Please note that all values here are machine-learned estimates of the indicated method's results, not actual calculations or measurements. Some random noise has been added.

Our surrogate HSE estimate of the binding energy of the complex for neutral pair from neutral constituents (isolated defects minus complex) for the chlorine-palladium pair (Cl_C–Pdᵢ) in diamond (carbon) is 2.7 eV.
For Br replacing O next to Re replacing La in A-lanthanum sesquioxide, surrogate HSE gives the binding energy Eb (neutral defects, isolated defects minus complex) as 1.40 eV.
The surrogate HSE value of the association energy (energy released on pairing, with all species neutral) for the nearest-neighbour configuration of an added hafnium atom on top of the layer and an adsorbed scandium atom in single-layer MoTe2 is about 1.0 eV.
For a Sc_Al-Cl_i pair in aluminum nitride, surrogate HSE gives the binding energy of the complex for neutral defects (positive = bound) as 0.6 eV.
Going by surrogate HSE, the pairwise binding energy for a defect pair in single-layer WS2 with a single chlorine adatom next to one germanium atom in place of a host W atom (remark: all defects neutral) should be about 1.6 eV.
